| crystal | symmetry | system | functional | remark | result |
|---|---|---|---|---|---|
| (114)-oriented HgMg3Te4 surface | P-4m2 | from the bulk band edges | ML-HSE06 | - | valence band maximum below the vacuum level 6.00 eV |
| LaN2Ni2Te | I4/mmm | - | ML-r2SCAN | without LO-TO splitting | highest-frequency Γ mode without LO–TO splitting 992 cm-1 |
| Ba2CaFO5Sb | I4mm | - | ML-r2SCAN | - | electronic dielectric permittivity εel (r2SCAN meta-GGA) 3.50 |
| (111)-oriented Na2Se surface | Fm-3m | - | ML-r2SCAN+rVV10 | - | valence band maximum below the vacuum level 4.17 eV |